Machine-learning estimates for real and hypothetical materials:

| Compound | Symmetry | Functional | Remark | Result |
|---|---|---|---|---|
| GaZnCuSe<sub>3</sub> | C222<sub>1</sub> | ML-r²SCAN+rVV10 | - | formation energy -0.64 eV per atom |
| interface of Al<sub>0.25</sub>Ga<sub>0.75</sub>P with In<sub>0.3125</sub>Ga<sub>0.6875</sub>P, strained to GaP (110) | - | ML-HSE06 with spin–orbit coupling | this method failed a lab check | hole barrier from the first layer into the second -0.37 eV |